According to ML-r2SCAN, Hf3Tc2Al6 (Pmmn) has a plasma frequency of 2.33 eV.
According to ML-r2SCAN, Al8VZn16Ga2Ir6 (P-31m) has a plasma frequency of 3.22 eV.